{"compound": "interface of Al0.8125Ga0.1875P with GaAs, strained to GaP (110)", "method": "ML-HSE06 with spin–orbit coupling", "remark": "this method failed a lab check", "electron barrier from the first layer into the second [eV]": 0.3}
{"compound": "amorphous Ta51Ge39Hf10 oxide", "method": "ML-r2SCAN with HSE06's shift", "remark": "a learned potential made the glass; this method failed a lab check", "predicted Tauc gap [eV]": 5.0}
{"compound": "CuGaGe2N4", "space_group": "I-4, #82", "method": "ML-r²SCAN", "static dielectric constant": 11}
{"compound": "Pd3P2S8", "space_group": "P-3m1, #164", "system": "chlorine atom occupying a sulfur lattice site", "method": "ML-DD-RSH-CAM", "remark": "further charges may be stable", "transition level above valence band (+1/0) [eV]": 2.3}
{"compound": "Sr2YPO6", "space_group": "P2_1/c, #14", "system": "chlorine atom occupying an oxygen lattice site, in the growth limit that most favours this defect", "method": "ML-r2SCAN with HSE06 band edges", "remark": "further charges may be stable", "formation energy with Fermi level in mid gap [eV]": 2.8}
{"compound": "Sr5GeSb2", "space_group": "Pnma, #62", "method": "ML-r2SCAN+rVV10, quasi-harmonic to first order", "mean linear thermal expansion at 300 K by r2SCAN [10⁻⁶/K]": 15}
{"compound": "glassy (Ga2O3)0.449(ZnO)0.261(SnO2)0.246(SiO2)0.043", "method": "ML-r2SCAN+rVV10", "remark": "a learned potential made the glass", "Young's modulus [GPa]": 115}
{"compound": "Ca2P6O17", "space_group": "P2_1, #4", "method": "ML-r²SCAN", "hole mass [m_e]": 19}